All results below come from a machine-learned surrogate that estimates what the named method would give; none is a calculation or measurement. Some random noise has been added.

For an extra Au atom between lattice sites located at the Si(100)/YH₂ boundary (remark: an idealized interface), estimated r2SCAN gives the interfacial dopant segregation energy as -1.80 eV.
Turning to an interface between a-Y₂Zr₂O₇ and Si₃Ge(001) containing one B atom in an interstitial position (remark: an idealized interface; a learned potential made the glass), the estimated r2SCAN dopant segregation energy (best interface site relative to the semiconductor interior, negative if the interface is preferred) amounts to -3.7 eV.
The minimum segregation energy (interface minus semiconductor interior, at the most favourable site) for a single vanadium interstitial placed at the Sb-on-Ge(110) interface (remark: an idealized interface), according to estimated r2SCAN, is about -1.3 eV.
For S on a host lattice site at the Si(100) face beneath a layer of TaRh₃ (remark: an idealized interface), the estimated r2SCAN dopant segregation energy (positive if the dopant prefers the semiconductor interior to every interface site) is -1.90 eV.
Estimated r2SCAN predicts the dopant segregation energy (best interface site relative to the semiconductor interior, negative if the interface is preferred) for the Nb₃Pt (relaxed from COD 1538015)/Si(100) heterointerface hosting Se on a host lattice site (remark: an idealized interface) to be -1.42 eV.
For Te on the Si sublattice located at the SiGe(100)/CoSi (FeSi type) boundary (remark: an idealized interface), the interfacial segregation energy (energy at the preferred interface site, taking the semiconductor interior as zero) at the estimated r2SCAN level of theory is -1.4 eV.
We report the estimated r2SCAN bulk-to-interface transfer energy (dopant energy at the best interface site minus that in the semiconductor) for a single Ni interstitial at the plane of contact between Ni₂Si (Co2Si type) and Ge(110) (remark: an idealized interface) as -1.69 eV.
At the estimated r2SCAN level, the dopant segregation energy (positive if the dopant prefers the semiconductor interior to every interface site) for the Zn_Si substitutional defect where a-ScTaO₄ meets Si(100) (remark: an idealized interface; a learned potential made the glass) is -1.29 eV.
The short answer is that the estimated r2SCAN segregation energy per atom (most stable interface position minus a position inside the semiconductor) for the Mn interstitial in the interfacial region of NiSi₂/Ge(111) (remark: an idealized interface) is -3.22 eV.
For interstitial Sc at an interface site in the PtAl₂/Si(110) stack (remark: an idealized interface), the interfacial segregation energy at the estimated r2SCAN level of theory is about -2.9 eV.
Estimated r2SCAN | the Ga_Si substitutional defect in the interfacial region of a-TaYO₄/Si(100) (remark: an idealized interface; a learned potential made the glass) | energy of segregation (dopant at the optimal interface site minus dopant in the semiconductor) | -0.08 eV
